formula	space group	method	mean imaginary part of the interband dielectric function from 800 to 2500 nm
Mg12Au3In	P4/mmm	ML-r2SCAN	50